These calculated values have been blurred a little, so none is exact

{"compound": "cuprite red copper oxide", "system": "pair made of zinc at the copper position and sodium at the copper position (Zn_Cu–Na_Cu)", "method": "approximate HSE06 hybrid DFT", "pairing energy (neutral pair from neutral constituents, positive means attraction) [eV]": 0.2}
{"compound": "zinc-blende gallium monoarsenide", "space_group": "F-43m, #216", "system": "pair made of sulfur at the arsenic position and carbon at the arsenic position (S_As–C_As)", "method": "approximate HSE06 hybrid DFT", "pairing energy (C_As′ + S_As• → (C_As-S_As)×, positive means attraction) [eV]": 0.28}